Surrogate-model predictions

1. P6_3mc MoN(11-20)/Pnma Ni2Ge(001) stack: estimated r²SCAN+rVV10 work of separation 3.7 J/m²
2. F-43m BeTe(111)B/Fd-3m Si(111) stack: estimated r²SCAN+rVV10 work of separation 0.9 J/m²
3. P6_3/mmc Ru2B3(10-12)/P6_3/mmc Lu(0001) stack: estimated r²SCAN+rVV10 work of separation 4.32 J/m²
4. I41md NbP(001) on Pnma SnS(100): estimated r²SCAN+rVV10 (remark: this method failed a lab check: work of separation) work of separation 2.61 J/m²
5. I-42m NiSi3P4(100)/I-4 ZnGa2S4(100) stack: estimated r²SCAN+rVV10 work of separation 1.01 J/m²
6. I4/mmm Hf3Te2(001)/P2_1/m Pt6Si5(001) stack: estimated r²SCAN+rVV10 work of separation 0.92 J/m²
7. Cmcm SrSn(001)/Pm-3m MgAu(100) stack: estimated r²SCAN+rVV10 work of separation 1.71 J/m²
8. Cu(001)/A-type sesquioxide-type La2O3(0001) interface: estimated r²SCAN+rVV10 (remark: this method failed a lab check: a work of adhesion's change between two substrates) work of separation 0.98 J/m²
9. Fd-3m HfMo2(110) on Cmcm BaPd(010): estimated r²SCAN+rVV10 work of separation 1.96 J/m²
10. Cmcm TaB(001)/P-6m2 WN(0001) stack: estimated r²SCAN+rVV10 work of separation 5.96 J/m²
11. Fm-3m LaH2(110)/P6_3/mmc InGaO3(11-20) stack: estimated r²SCAN+rVV10 (remark: this method failed a lab check: work of separation) work of separation 2.39 J/m²
12. I-43d Y2C3(110)/F-43m SiGe(110) stack: estimated r²SCAN+rVV10 (remark: this method failed a lab check: work of separation) work of separation 2.53 J/m²